Estimates for ideal, clean interfaces

When the hexagonal TaB2(0001)/trigonal Rb2PtC2(10-10) interface is calculated with ML-r²SCAN+rVV10 (remark: this method failed a lab check: work of separation), the work of interfacial separation is 0.8 J m-2.

We ran ML-r²SCAN+rVV10 on the α-V3S(100)/hexagonal NbAu2(10-11) interface and found that its work of interfacial separation is 3.5 J m-2.

We ran ML-r²SCAN+rVV10 on I4/mcm Zr2Si(211) on P63/mcm Hf5Si3(10-11) and found that its work of interfacial separation is 3.2 J m-2.

We ran ML-r²SCAN+rVV10 on the orthorhombic IrSi(010)/orthorhombic Rb2PtS2(011) interface (remark: this method failed a lab check: work of separation) and found that its work of interfacial separation is 0.6 J m-2.